Estimates, from a fitted model

Columns: ML-estimated volume per atom [Å^3]; ML-estimated melting point [kelvins]; ML-estimated Debye temperature θ_D [K]
ErNB 11.6 2500 480
Cs12Cd3Mg2I22 47 770 99.7
Sn₀.₃₃In₀.₆₇Te 31 850 167
K2CuPO4F 14.5 1200 343
monoclinic BaSrVP₂O₉ (P2₁/c) 13.4 1600 424
Fe₃Re₃F₂₂ 14.0 640 225
H4IrC4S4O2 (C2/c) 15.7 500 202
Ge21H14Cl16O20 17.9 450 213
C4S2I2BrCl 25 510 142
ScErF6 17.2 1700 372
Na₃H₂B₅O₁₀ 10.0 910 473
Zn0.9Cd0.1S (P3m1) 20 1700 325
orthorhombic NbNiC (Cmcm) 11.1 2000 479
Sr₄Ir₃Ge₂₀ 21 1200 260
Cu₀.₅₃Fe₀.₅₄Sb₀.₀₂₀₅Cr₂.₀₂₉₅Se₄ 19.8 1300 270
Eu5Ge3 30 1500 202